formula	symmetry	method	maximum phonon gap width Δω_max [cm⁻¹]
TlCu3S2	R-3m	ML-r2SCAN	67